# Approximate values from a learned model for materials that may not exist (not calculations)

ML-DFT (r2SCAN) predicts that Ge2SiN4 (Imma) has a maximum polar-mode LO frequency ωLO of 934 cm-1.
ML-r²SCAN+rVV10 and r²SCAN predicts that Ba(AsF6)2 (P1) has a maximum polar-mode LO frequency ωLO of 781 cm-1.
ML-DFT (r2SCAN) gives Sr3TaP2F21 (P21/m) a maximum polar-mode LO frequency ωLO of 908 cm-1.
ML-r²SCAN+rVV10 and r²SCAN predicts that Be3Al4As2P4 (Pnma) has a maximum polar-mode LO frequency ωLO of 589 cm-1.
ML-DFT (r2SCAN) gives CaMg5P4 (P-3m1) a maximum polar-mode LO frequency ωLO of 405 cm-1.
ML-r²SCAN+U and HSE06 gives SrZnFe(AsO4)2(O2) (P-1) a maximum polar-mode LO frequency ωLO of 970 cm-1.
ML-r²SCAN and r²SCAN+rVV10 predicts that MgBe2Te3 (Cc) has a maximum polar-mode LO frequency ωLO of 475 cm-1.
ML-r²SCAN and r²SCAN+rVV10 gives C12H24Br2CaP6O7 (C2) a maximum polar-mode LO frequency ωLO of 3314 cm-1.
ML-DFT (r2SCAN) gives Mg5Ge2O8F2 (P21/c) a maximum polar-mode LO frequency ωLO of 873 cm-1.
ML-r²SCAN+rVV10 and r²SCAN predicts that YTeO3(NO3) (Cmce) has a maximum polar-mode LO frequency ωLO of 1568 cm-1.
ML-DFT (r2SCAN) gives Sr6InRh(LaO3)6 (R-3) a maximum polar-mode LO frequency ωLO of 580 cm-1.
ML-r²SCAN+U and HSE06 gives SrFe2B2Se7 (Fdd2) a maximum polar-mode LO frequency ωLO of 690 cm-1.
ML-PBEsol+U gives Th2CdP2O2 (P-4m2) a maximum polar-mode LO frequency ωLO of 554 cm-1.
ML-r²SCAN and r²SCAN+rVV10 predicts that Ca3PI3 (C2221) has a maximum polar-mode LO frequency ωLO of 317 cm-1.
ML-DFT (r2SCAN) gives Pr3Ge2O7Cl3 (P21) a maximum polar-mode LO frequency ωLO of 856 cm-1.
ML-DFT (r2SCAN) predicts that Li2Pb3W2O10 (Fmm2) has a maximum polar-mode LO frequency ωLO of 904 cm-1.
ML-r²SCAN and r²SCAN+rVV10 predicts that Rb5Ba2HgBr11 (P-1) has a maximum polar-mode LO frequency ωLO of 164 cm-1.
ML-DFT (r2SCAN) predicts that YSiTe3 (R-3) has a maximum polar-mode LO frequency ωLO of 401 cm-1.
ML-r²SCAN+rVV10 and r²SCAN predicts that Au3NbTe4 (P-43m) has a maximum polar-mode LO frequency ωLO of 226 cm-1.
ML-r²SCAN+rVV10 and r²SCAN predicts that GaH2Br5 (P1) has a maximum polar-mode LO frequency ωLO of 1869 cm-1.
ML-DFT (r2SCAN) predicts that ordered BeSe0.75S0.25 (P-43m) has a maximum polar-mode LO frequency ωLO of 613 cm-1.
ML-DFT (r2SCAN) predicts that TbTaO4 (P2/c) has a maximum polar-mode LO frequency ωLO of 837 cm-1.
ML-DFT (r2SCAN) predicts that FrCsCdHgF7 (P-1) has a maximum polar-mode LO frequency ωLO of 495 cm-1.
ML-r²SCAN and r²SCAN+rVV10 predicts that Cs2SrEuSb2 (P-4m2) has a maximum polar-mode LO frequency ωLO of 150 cm-1.
ML-r²SCAN and r²SCAN+rVV10 predicts that BaSrCa2Se4 (Imma) has a maximum polar-mode LO frequency ωLO of 239 cm-1.
ML-DFT (r2SCAN) gives LiSmV4O12 (C2/c) a maximum polar-mode LO frequency ωLO of 1064 cm-1.
ML-DFT (r2SCAN) predicts that LaBiCu2O2Se2 (P4mm) has a maximum polar-mode LO frequency ωLO of 484 cm-1.
ML-DFT (r2SCAN) gives Hf2N2S (Immm) a maximum polar-mode LO frequency ωLO of 733 cm-1.
ML-DFT (r2SCAN) predicts that GdY4Sc3Se8F8 (Pmmn) has a maximum polar-mode LO frequency ωLO of 467 cm-1.
ML-DFT (r2SCAN) predicts that pyrochlore Lu2Sn2O7 has a maximum polar-mode LO frequency ωLO of 719 cm-1.
ML-r²SCAN and r²SCAN+rVV10 predicts that TaI2BrO (P21/m) has a maximum polar-mode LO frequency ωLO of 779 cm-1.
ML-r²SCAN and r²SCAN+rVV10 gives MgHg2ZnTe4 (I-42m) a maximum polar-mode LO frequency ωLO of 265 cm-1.